# ML estimates for known or invented materials

We ran ML-r2SCAN with HSE06 band edges on OsB2/Si(110), with interfacial P (remark: this method failed a lab check) and found that its Schottky barrier Φn is 0.3 eV.
When LuB2/3C-SiC(110) is calculated with ML-r2SCAN with HSE06 band edges (remark: this method failed a lab check), the Schottky barrier Φn is 0.7 eV.
We ran ML-r2SCAN with HSE06 band edges on NiGe on Ga2AsP(001) (remark: this method failed a lab check) and found that its Schottky barrier Φn is 1.1 eV.
When CoPt/AlN(0001) is calculated with ML-r2SCAN with HSE06 band edges (remark: this method failed a lab check), the Schottky barrier Φn is 3.3 eV.
When Zr5Si3/H-terminated diamond(111) is calculated with ML-r2SCAN with HSE06 band edges (remark: this method failed a lab check), the Schottky barrier Φn is 4.5 eV.
When ScRh3 on InAlAs2(110) is calculated with ML-r2SCAN with HSE06 band edges (remark: this method failed a lab check), the Schottky barrier Φn is 0.4 eV.
We ran ML-r2SCAN with HSE06 band edges on NbSn2/ZnO(10-10) (remark: this method failed a lab check) and found that its Schottky barrier Φn is -0.1 eV.
We ran ML-r2SCAN with HSE06 band edges on TiNi2Ga/β-Ga2O3(001) (remark: this method failed a lab check) and found that its Schottky barrier Φn is 0.1 eV.